ML-r2SCAN+rVV10 with HSE06 band edges predicts that an Al atom occupying a Zn lattice site in tetragonal MgZnTe₂ (magnesium zinc telluride) (I4̄2d) (at the chemical potential limit most favorable to the defect) (remark: further charges may be stable) has a formation energy ΔE_f with the Fermi level at the center of the bandgap of 0.1 eV.